# Neural-network predictions for possibly hypothetical materials (not simulated directly)

[ML-r²SCAN+U and HSE06] orthorhombic NaY4Co4Ag3F24 in Pmn2_1: static dielectric constant = 8.6